Neural-network predictions for real and hypothetical materials.

Cu3Au(111)/rhombohedral oxyfluoride-type YOF(0001) interface; ML-r2SCAN+rVV10 with HSE06 band edges; electron barrier height: 3.5 eV